# Surrogate-model predictions for materials that may not exist (not calculations)

ML-r²SCAN run on lithium indium sulfide (space group I4_1/amd) finished: hole mass = 0.77 m_e
ML-r2SCAN+rVV10 run on HfO2-In2O3-GeO2 glass (molar ratio 56.6:15.6:27.7) (remark: a learned potential made the glass) finished: density = 7.53 g/cm³